Estimated by a model fitted to DFT

With surrogate r2SCAN+rVV10, we obtain for the Hf3Si2(111)/KBr(110) interface (remark: this method failed a lab check: work of separation) a work of separation of 0.6 J/m².
With surrogate r2SCAN+rVV10, we obtain for the V3B2(201)/CuInSe2(110) interface (remark: this method failed a lab check: work of separation) a work of separation of 2.2 J/m².
Calculations on the Y2Si2O7(110)/KYS2(0001) interface with surrogate r2SCAN+rVV10 yield a work of separation of 0.3 J/m².
With surrogate r2SCAN+rVV10, we obtain for the Nb3S4(10-10)/CaH2(100) interface (remark: this method failed a lab check: work of separation) a work of separation of 1.4 J/m².
Calculations on the tetragonal YSi2(001)/V3B4(001) interface with surrogate r2SCAN+rVV10 yield a work of separation of 4 J/m².
Calculations on the Ra(100)/TaGe2(10-11) interface with surrogate r2SCAN+rVV10 yield a work of separation of 1.8 J/m².
Calculations on the hexagonal NbN(10-10)/TiO2(110) [P42/mnm] interface with surrogate r2SCAN+rVV10 (remark: this method failed a lab check: work of separation) yield a work of separation of 0.8 J/m².
With surrogate r2SCAN+rVV10, we obtain for P4/nmm PbClF(001) on Fd-3m CoCr2O4(100) a work of separation of 1 J/m².
With surrogate r2SCAN+rVV10, we obtain for Cmcm ZrSi2(001) on Fm-3m YH2(111) a work of separation of 1.8 J/m².
With surrogate r2SCAN+rVV10, we obtain for the MnIr(110)/K2Pt(111) interface (remark: this method failed a lab check: work of separation) a work of separation of 1.5 J/m².
Calculations on the MoSe2(0001)/CaS(100) interface with surrogate r2SCAN+rVV10 yield a work of separation of 0.4 J/m².
With surrogate r2SCAN+rVV10, we obtain for R-3m MgAl2Se4(0001) on Pn-3m SiC2N4(110) a work of separation of 0.1 J/m².
Calculations on the CoSi(111)/LaRh2(111) interface with surrogate r2SCAN+rVV10 yield a work of separation of 3.7 J/m².
Calculations on the HfW2(100)/HfGe2(010) interface with surrogate r2SCAN+rVV10 yield a work of separation of 4.7 J/m².
With surrogate r2SCAN+rVV10, we obtain for the NbC(100)/AgInTe2(110) interface (remark: this method failed a lab check: work of separation) a work of separation of 0.8 J/m².
With surrogate r2SCAN+rVV10, we obtain for Cmmm BiTi8O7(010) on Cmcm VB(010) a work of separation of 3.8 J/m².
With surrogate r2SCAN+rVV10, we obtain for the NaCl(100)/tetragonal ZrO2(001) interface a work of separation of 0.3 J/m².
Calculations on a film of Ga(010) on TiSi(110) with surrogate r2SCAN+rVV10 (remark: this method has passed no lab check, and failed one on pairs that react) yield a work of separation of 2.1 J/m².
Calculations on the YF3(010)/MgSe2(110) interface with surrogate r2SCAN+rVV10 yield a work of separation of 0.6 J/m².
With surrogate r2SCAN+rVV10, we obtain for the Bi2Ir2O7(110)/Rb2PbCl6(110) interface (remark: this method failed a lab check: work of separation) a work of separation of 1.1 J/m².
With surrogate r2SCAN+rVV10, we obtain for the MoO3(100)/BiCuS2(100) interface a work of separation of 0.5 J/m².
Calculations on P63/mmc AuSn(10-10) on Pnnm CrB4(100) with surrogate r2SCAN+rVV10 yield a work of separation of 2.9 J/m².
With surrogate r2SCAN+rVV10, we obtain for the Ti3InN(110)/Sn(100) interface a work of separation of 3.1 J/m².
Calculations on the CuS2(100)/Ge(110) interface with surrogate r2SCAN+rVV10 (remark: this method failed a lab check: work of separation) yield a work of separation of 1.1 J/m².
With surrogate r2SCAN+rVV10, we obtain for the TeO3(10-11)/MgSb2O6(001) interface a work of separation of 1.9 J/m².
Calculations on I41/amd Sn(101) on Pm-3m TbHg(111) with surrogate r2SCAN+rVV10 yield a work of separation of 2.1 J/m².
Calculations on Pnma Ni2Ge(001) on P3121 AlPO4(10-10) with surrogate r2SCAN+rVV10 (remark: this method failed a lab check: work of separation) yield a work of separation of 0.8 J/m².
Calculations on the Cr3Si(100)/AlSb(100) interface with surrogate r2SCAN+rVV10 (remark: this method failed a lab check: work of separation) yield a work of separation of 2.8 J/m².
Calculations on the Zr3Te(100)/CaHI(001) interface with surrogate r2SCAN+rVV10 (remark: this method failed a lab check: work of separation) yield a work of separation of 0.5 J/m².
Calculations on the NiB(111)/NaLuS2(0001) interface with surrogate r2SCAN+rVV10 (remark: this method failed a lab check: work of separation) yield a work of separation of 0.5 J/m².
Calculations on Y(0001) on Nb2O5(110) (B-type pentoxide structure) with surrogate r2SCAN+rVV10 (remark: this method failed a lab check: a work of adhesion's change between two substrates) yield a work of separation of 3.6 J/m².
With surrogate r2SCAN+rVV10, we obtain for Pnma PtGe(001) on P3121 GeO2(10-10) (remark: this method failed a lab check: work of separation) a work of separation of 2.1 J/m².